Rough figures, taken from calculations and perturbed at random

{"compound": "3C-SiC", "system": "B–B complex (B_C–B_C)", "method": "approximate HSE06 hybrid DFT", "pairing energy (isolated defects minus complex) for neutral defects [eV]": 0.98}
{"compound": "wurtzite ZnO", "system": "Ga–vacancy complex (Ga_Zn–V_Zn)", "method": "approximate HSE06 hybrid DFT", "pairing energy (isolated defects minus complex) for p-type limit, E_F = E_v [eV]": 0.44}
{"compound": "sapphire (Al2O3)", "system": "oxygen divacancy (V_O–V_O)", "method": "approximate HSE06 hybrid DFT", "pairing energy (isolated defects minus complex) for neutral defects [eV]": 0.28}
{"compound": "ordered Hf0.5Zr0.5O2", "space_group": "Pc, no. 7", "system": "C–Sc complex (C_O–Sc_Hf), ordered alloy phase", "method": "approximate HSE06 hybrid DFT", "remark": "the host may rearrange around C_O–Sc_Hf(+3); the host may rearrange around C_O(+4)", "pairing energy (isolated defects minus complex) for C_O[4+] + Sc_Hf[−] → (C_O–Sc_Hf)[3+] [eV]": 0.92}